## HgIn2Se3 [Pmma]
ML-r2SCAN results
electronic permittivity: 8.3